Neural-network predictions for possibly hypothetical materials

ML-r²SCAN with HSE06 band edges run on GaN(0001)–TaPt2 interface (remark: this method failed a lab check) finished: n-type barrier height = 0.75 eV
ML-r²SCAN with HSE06 band edges run on Ge(111)–MgCu2 interface (remark: this method failed a lab check) finished: n-type barrier height = 0.52 eV
ML-r²SCAN with HSE06 band edges run on ZnO(10-10)–TiRh3 interface (remark: this method failed a lab check) finished: n-type barrier height = -0.16 eV
ML-r²SCAN with HSE06 band edges run on V on GaN(10-10) (remark: this method failed a lab check) finished: n-type barrier height = 0.64 eV
ML-r²SCAN with HSE06 band edges run on Si(110)–LaPd3 interface (remark: this method failed a lab check) finished: n-type barrier height = 0.59 eV
ML-r²SCAN with HSE06 band edges run on AlP(001)–TiSb interface (remark: this method failed a lab check) finished: n-type barrier height = 0.50 eV
ML-r²SCAN with HSE06 band edges run on 6H-SiC(0001)–HfRh3 interface (remark: this method failed a lab check) finished: n-type barrier height = 1.22 eV
ML-r²SCAN with HSE06 band edges run on Si(110)–ZrRu2 interface, with Sr segregated at the interface (remark: this method failed a lab check) finished: n-type barrier height = 0.39 eV
ML-r²SCAN with HSE06 band edges run on H-terminated diamond(111)–Ni4B3 interface (remark: this method failed a lab check) finished: n-type barrier height = 4.69 eV
ML-r²SCAN with HSE06 band edges run on Ca2N on 3C-SiC(110) (remark: this method failed a lab check) finished: n-type barrier height = 0.78 eV
ML-r²SCAN with HSE06 band edges run on 3C-SiC(110)–TiGe2 interface (remark: this method failed a lab check) finished: n-type barrier height = 0.45 eV
ML-r²SCAN with HSE06 band edges run on TiCu2Al on β-Ga2O3(010) (remark: this method failed a lab check) finished: n-type barrier height = 0.18 eV
ML-r²SCAN with HSE06 band edges run on diamond(001)–ScGe interface (remark: this method failed a lab check) finished: n-type barrier height = 4.04 eV
ML-r²SCAN with HSE06 band edges run on CdSe(10-10)–TiPt3 interface (remark: this method failed a lab check) finished: n-type barrier height = 0.02 eV
ML-r²SCAN with HSE06 band edges run on In2AsP(001)–ScGa interface (remark: this method failed a lab check) finished: n-type barrier height = -0.23 eV
ML-r²SCAN with HSE06 band edges run on AlSb(110)–TaMoN interface (remark: this method failed a lab check) finished: n-type barrier height = 0.94 eV
ML-r²SCAN with HSE06 band edges run on GaN(000-1)–NiB interface (remark: this method failed a lab check) finished: n-type barrier height = 0.49 eV
ML-r²SCAN with HSE06 band edges run on GaN(10-10)–Lu5Si3 interface (remark: this method failed a lab check) finished: n-type barrier height = 0.71 eV
ML-r²SCAN with HSE06 band edges run on InP(001)–Zr2Si interface (remark: this method failed a lab check) finished: n-type barrier height = 0.35 eV
ML-r²SCAN with HSE06 band edges run on diamond(001)–Sc3Si5 interface (remark: this method failed a lab check) finished: n-type barrier height = 4.15 eV
ML-r²SCAN with HSE06 band edges run on VNi3 on Si(001), with segregated Be (remark: this method failed a lab check) finished: n-type barrier height = 0.58 eV
ML-r²SCAN with HSE06 band edges run on Zr3Cu4Si2 on O-terminated diamond(111) (remark: this method failed a lab check) finished: n-type barrier height = 3.64 eV
ML-r²SCAN with HSE06 band edges run on CdS(10-10)–YZn interface (remark: this method failed a lab check) finished: n-type barrier height = -0.12 eV
ML-r²SCAN with HSE06 band edges run on ScRe2 on α-Ga2O3(0001) (remark: this method failed a lab check) finished: n-type barrier height = 0.13 eV
ML-r²SCAN with HSE06 band edges run on O-terminated diamond(111)–HfMo2 interface (remark: this method failed a lab check) finished: n-type barrier height = 3.58 eV
ML-r²SCAN with HSE06 band edges run on AlN(0001)–PdGa interface (remark: this method failed a lab check) finished: n-type barrier height = 2.68 eV
ML-r²SCAN with HSE06 band edges run on AlGaAs2(110)–Ta3B4 interface (remark: this method failed a lab check) finished: n-type barrier height = 0.70 eV
ML-r²SCAN with HSE06 band edges run on α-Ga2O3(11-20)–ZrGa2 interface (remark: this method failed a lab check) finished: n-type barrier height = 0.34 eV
ML-r²SCAN with HSE06 band edges run on GaP(110)–CuSe2 interface (remark: this method failed a lab check) finished: n-type barrier height = 1.28 eV
ML-r²SCAN with HSE06 band edges run on 4H-SiC(000-1)–YCu5 interface (remark: this method failed a lab check) finished: n-type barrier height = 1.94 eV
ML-r²SCAN with HSE06 band edges run on HfW2 on AlGaSb2(001) (remark: this method failed a lab check) finished: n-type barrier height = 0.47 eV
ML-r²SCAN with HSE06 band edges run on diamond(110)–V2Ga5 interface (remark: this method failed a lab check) finished: n-type barrier height = 4.29 eV